About these data: all values are estimated by a machine-learned model of the named method and are neither calculated nor measured. Some random noise has been added.

Modelling GaN with the Ru_i defect sitting right next to Bi at a site normally held by Ga with ML-HSE06, one finds that the pairing energy (isolated neutral defects minus neutral pair, positive if bound) is about 0.70 eV.
The ML-HSE06 functional places the neutral-state binding energy for the centre in ZnS resulting from the capture of interstitial Ti by the V_S defect at 2.9 eV.
The ML-HSE06 defect-defect binding energy for the 1NN complex of Be occupying one Mo site with Cl on the S sublattice in monolayer MoS2 (remark: all defects neutral) is about 2.37 eV.
The short answer is that the ML-HSE06 binding energy (cost of moving the two defects far apart, all species neutral) for the first-neighbour pair formed by Ta substituting for W and the S vacancy in bulk 2H-WS2 is 0.3 eV.
The value we adopt for the ML-HSE06 complex binding energy (sum of the two neutral formation energies minus that of the neutral pair) of Ru on the In sublattice adjacent to a single O vacancy in In2O3 is about -0.3 eV.
At the ML-HSE06 level, the pairing energy (isolated neutral defects minus neutral pair, positive if bound) for the 1NN complex of the La-on-C substitution with Cr on the C sublattice in diamond is 3.5 eV.
When the S-on-C substitution next to the Ti_Si substitutional defect in 3C-SiC is treated with ML-HSE06, the binding energy (neutral pair relative to its separate neutral parts, positive if bound) is 1.44 eV.
Entry for a pair of adjacent defects in monolayer WSe2 comprising one Cr atom adsorbed on the sheet and the S_Se substitutional defect (remark: all defects neutral): ML-HSE06 defect-pair binding energy = 0.5 eV.
As for a pair of adjacent defects in SrTiO3 (I4/mcm) comprising Co at an interstitial site and F at a site normally held by O, the binding energy (separated minus paired, all defects neutral) with ML-HSE06 comes out at 0.6 eV.
The short answer is that the ML-HSE06 defect binding energy (pair and separate parts all uncharged, positive means bound) for In0.5Ga0.5As, with In and Ga in alternate (001) planes (the real alloy is mostly random) with the V_As defect sitting right next to a single P atom replacing As is 0.37 eV.
Checked the ML-HSE06 defect-pair binding energy (all species neutral, positive for attraction) for P on the Cu sublattice directly beside the P_O substitutional defect in Cu2O (Pn-3m) and got about 2.3 eV.
Here the binding energy (cost of moving the two defects far apart, all species neutral) for the Re_Sn substitutional defect and substitutional Cr on the Sn site on neighbouring sites in SnO (P4/nmm) is given by ML-HSE06 as 1.0 eV.
The value we adopt for the ML-HSE06 defect-defect binding energy of Sb on the O sublattice and an interstitial Zr atom on neighbouring sites in θ-Al2O3 (remark: all defects neutral) is 3.72 eV.
With ML-HSE06, the binding energy for the Te-on-P substitution adjacent to the Ru interstitial in zinc-blende GaP (remark: all defects neutral) is about 0.5 eV.
With exchange and correlation described by ML-HSE06, the defect-defect binding energy for a complex of a single vanadium interstitial and Hf at a site normally held by Zn at nearest-neighbour separation in crystalline InGaZnO4, with Ga and Zn ordered in rows (remark: all defects neutral) is -0.4 eV.
The ML-HSE06 result for the neutral complex binding energy of Co at an interstitial site and the Zr monovacancy side by side in monoclinic ZrO2 is 8.3 eV.
